Values estimated by a neural network for real and hypothetical materials.

TbPt6S8(10-11) in No. 148 | ML-r2SCAN | scalar surface stress ½ Tr f (positive if tensile) 0.36 N/m
ZrO5(102) in No. 123 | ML-r2SCAN+rVV10 | scalar surface stress ½ Tr f (positive if tensile) 0.98 N/m
Ba2InO3F(001) in No. 129 | ML-r2SCAN | scalar surface stress ½ Tr f (positive if tensile) 0.81 N/m
Cs2InI4 in R-3m, (10-11) surface | ML-r2SCAN+rVV10 | scalar surface stress ½ Tr f (positive if tensile) 0.05 N/m
V6RhGa(110) in No. 200 | ML-r2SCAN | scalar surface stress ½ Tr f (positive if tensile) 1.65 N/m
Ta3Cu3P3WO21(012) in No. 11 | ML-r2SCAN | scalar surface stress ½ Tr f (positive if tensile) 0.95 N/m
ordered Hg0.2Zn0.8Se(001) in No. 119 | ML-r2SCAN | scalar surface stress ½ Tr f (positive if tensile) 0.04 N/m
Sr7Si9Ag3Au3(110) in No. 35 | ML-r2SCAN | scalar surface stress ½ Tr f (positive if tensile) 0.23 N/m